All results below come from a machine-learned surrogate that estimates what the named method would give; none is a calculation or measurement. Some random noise has been added.

ML-estimated r2SCAN meta-GGA energy of segregation (dopant at the optimal interface site minus dopant in the semiconductor) for substitutional Mg at the Pd/SiGe(100) interface (remark: an idealized interface): -2.8 eV.
With ML-estimated r²SCAN+rVV10, the relaxed interfacial work of separation for Ir(001)/NaF(001) (rock salt structure) with 2.1 H atoms per square nanometre between film and substrate (remark: this method failed a lab check: a work of adhesion's change between two substrates) is 0.31 J m-2.
In ML-estimated HSE06 hybrid DFT, the incremental interstitial binding energy associated with diamond cubic silicon (Fd-3m, No. 227) containing one Hf atom in an interstitial position attached to a vacancy decorated with two Sn on adjacent substitutional sites (remark: all defects neutral) is 2.41 eV.
The ML-estimated HSE06 hybrid DFT prediction for the binding energy of the complex for neutral pair from neutral constituents (energy cost of separating the pair) of the Cr-Sc pair (Cr_Sn–Sc_i) in rutile SnO2 (P42/mnm) is 2.75 eV.
